Formula; Theory; Remark; Electron barrier from the first layer into the second [eV]
GaAs/GaAs0.9375Sb0.0625 on In0.375Ga0.625As(001); ML-HSE06+SOC; this method failed a lab check; -0.05
GaAs/ZnxMg1−xS (x = 0.875) interface, pseudomorphic on In0.05Ga0.95As(001); ML-HSE06+SOC; this method failed a lab check; 0.20
In0.3125Ga0.6875As0.75Sb0.25/Hg0.6875Zn0.3125Se on GaSb(110); ML-HSE06+SOC; this method failed a lab check; -0.34
InxGa1−xP (x = 0.875)/InxGa1−xSb (x = 0.3125) interface, pseudomorphic on InAs(001); ML-HSE06+SOC; this method failed a lab check; 0.38